1. Mo4NiTlZr10La3 (Fmmm, no. 69): ML-DFT-r2SCAN predicted band gap 0.00 eV
2. (1 0 0) Co6ZnAlMn6Ge2 surface (P4mm, no. 99): ML-DFT-r2SCAN E_surf 1.93 J m-2
3. BaMgAsF (P4/nmm), Ge on Mg's site, in the growth that favours it most: ML-r²SCAN with HSE06 band edges (remark: further charges may be stable) defect formation energy E^f for a mid-gap Fermi level 1.07 eV
4. PbCd2S3 (P-3m1), N on S's site: ML-r²SCAN with HSE06 band edges (remark: further charges may be stable) (0/-) charge transition level above the VBM 0.01 eV